Estimated by a model fitted to DFT

estimated HSE06 gives the Na_Al-N_i pair in wurtzite AlN a binding energy (positive if they attract) (Na_Al(0) + N_i(+1) → Na_Al–N_i(+1)) of 2.3 eV.
ML-predicted HSE06 predicts that vanadium at an interstitial site neighboring fluorine substituting for tellurium in sphalerite-type CdTe has a pair binding energy (positive means attraction) for Fermi energy at the conduction band edge of 0.97 eV.
ML-r2SCAN gives the +1 state of substitutional N on the C sublattice diffusing with a C vacancy in 4H-SiC a long-range migration barrier of 4.07 eV.
ML-HSE06 predicts that the 1NN complex of P at a site normally held by O with Re on the Hf sublattice in monoclinic HfO2 has a complex binding energy, P_O(-1) + Re_Hf(0) → P_O–Re_Hf(-1) of 0.9 eV.
ML-predicted HSE06 predicts that Ga occupying one Y site next to Al on the Y sublattice in bixbyite Y2O3 has a binding energy of the -3 complex of 0.15 eV.
ML-predicted HSE06 gives a Fe_i interstitial beside tellurium in place of one oxygen atom in HfZrO4 [Pc] (an ordered alloy) a binding energy (positive if they attract) (Te_O(+4) + Fe_i(+4) → Te_O–Fe_i(+8)) of -1.69 eV.
estimated HSE gives the complex formed by Zr on the Al site and interstitial vanadium in α-aluminum oxide (remark: shallow levels aren't counted) a (4+/3+) level's depth below the conduction band minimum of 6.33 eV.
ML-estimated HSE06 gives N on O's site next to N on O's site in rutile SnO2 a binding energy for all-neutral constituents of 0.32 eV.
surrogate HSE06 predicts that the Ge_Si-In_Si complex in zircon, ZrSiO4 has an energy gain upon Ge_Si(0) + In_Si(+1) → Ge_Si–In_Si(+1) of 0.13 eV.
surrogate HSE06 gives a nearest-neighbor pair of Se in place of one N atom and N substituting for B in bulk hexagonal BN a pair binding energy for a Fermi level at mid-gap of 1.5 eV.
ML-predicted HSE06 predicts that the nearest-neighbour configuration of substitutional As on the N site and one La atom in place of a host Ga atom in wurtzite GaN has a E_B (neutral) of -0.29 eV.
surrogate HSE06 gives C in place of one O atom next to S at an O site in bixbyite In2O3 a binding energy (positive if they attract) (C_O(+2) + S_O(0) → C_O–S_O(+2)) of 0.86 eV.
ML-predicted HSE06 predicts that a Mn interstitial beside Ti substituting for Mo in bulk 2H-MoS2 has a binding energy evaluated at mid-gap of 2.06 eV.
ML-estimated HSE06 predicts that the Bi_Ge-I_Ge pair in diamond-cubic Ge [Fd-3m] has a pair binding energy at total charge 0 of 0.9 eV.
ML-HSE06 gives Sn on Si's site next to interstitial K in α-quartz SiO2 a binding energy (positive if they attract) (Fermi level at the valence band's top) of 0.22 eV.
surrogate HSE06 predicts that S on Si's site next to interstitial Co in silicon has a defect-pair binding energy for S_Si(0) + Co_i(+1) → S_Si–Co_i(+1) of 0.9 eV.